Estimates, from a fitted model

# ML-estimated formation enthalpy [eV/atom]
Pr2Mg17 = -0.08
Hf2Mn7 = -0.17
InSP = -0.48
Ag0.9Sb0.1 = -0.01
DyO3Zn = -2.80
SrCe0.98Y0.02O2.975 = -3.53
In7Co3 = -0.06
Hf5Sb3 = -0.68
Al12FeY4 = -0.46
Zn5Ge3 = -0.01
PrGaPt2O7 = -1.74
SGeO4 [#141] = -1.53
CSe3 = 0.31
Cs3CO2 [#136] = -1.31
NiN2 [Pa-3] = 0.22
AlSn2 = -0.05
B26Mo10O69 = -2.32
AlBO = -1.72
Ni2GeIr = -0.27
AgCeSN = -1.29
TaC2 = -0.33
Ag7Mg4 = -0.16
CoBrO = -0.91
ZnHCl = -0.73
Hf3O = -1.52
Zn6S5F2 = -1.32
InGe2 = 0.05
GeMgP2 = -0.41
Cr7H2C5 = -0.18
Al7ZnCu2 [#128] = -0.16
Zr0.81Y0.19O1.962 = -3.80
Y2Cu2Se5 = -1.30